| Formula | Symmetry | Case | Theory | Remark | Result |
|---|---|---|---|---|---|
| non-crystalline Ni–Al–B (59 at.% Ni, 34 at.% Al and 7 at.% B) | - | - | ML-r2SCAN | a learned potential made the glass; the modulus is about 15% above a fully relaxed glass's | Young's modulus 131 GPa |
| Bi2O3 | Cmc21 | N-for-O substitution (N_O) | ML-HSE06 | further charges may be stable | (0/−) CTL above the VBM 1.07 eV |
| Ir | Fm-3m | dilute Sb solute | ML-r2SCAN | - | solution enthalpy referenced to the pure solute element 1.31 eV |
| glassy Al-Si-La-O-N (cation ratio Al:Si:La = 51:41:8, N/(N+O) = 0.37) | - | - | an ML model of a learned potential | - | specific mass 3.27 g/cm^3 |
| Ge(111)/Ta2C interface | - | - | ML-r2SCAN with HSE06 band edges | this method failed a lab check | Φ_Bn 0.52 eV |
| LiScIrP | F-43m | - | ML-HSEsol | - | low-frequency dielectric constant 32.9 |
| YAl2B4 | Pmc21 | - | ML-r2SCAN | - | compression modulus 155 GPa |
| InSbO4 | P2/c | - | ML-r2SCAN | without LO-TO splitting | highest phonon wavenumber at q = 0 (without LO–TO splitting) 758 cm-1 |
| BaPF | Cmcm | - | ML-HSE06 | - | estimated electronic band gap 0.00 eV |
| cubic Li(100) grown on cubic Ag2O(100), lattice match 3 | - | - | ML-r2SCAN+rVV10 | this method failed a lab check | ideal work of separation (W_sep) 4.00 J/m^2 |
| NaRaPO4 | P3m1 | - | ML-r2SCAN | - | compression modulus 61 GPa |
| NdMgFe4Tc2B6 | R-3 | - | ML-r2SCAN | - | plasma energy ħω_p 1.79 eV |
| UTi12CdPN4 | P4/nmm | - | ML-r2SCAN | - | formation enthalpy -1.04 eV atom⁻¹ |
| Hf4GaSi7 (0 1 1) | Imm2 | - | an ML model of the study of adsorption in HSE06 (starting from r2SCAN's structures) | - | oxygen adsorption energy calculated with the HSE06 hybrid functional -1.41 eV |
| hexagonal Lu(10-11)/monoclinic SrBiO3(010), lattice match 2 | - | - | ML-r2SCAN+rVV10 with HSE06 band edges | this method failed a lab check | Φ_Bn -0.24 eV |
| Ni2Al2Ge2O9 | P-3c1 | T = 300 K | ML-r2SCAN+U | - | κ_L (isotopically pure) 18.3 W m-1 K-1 |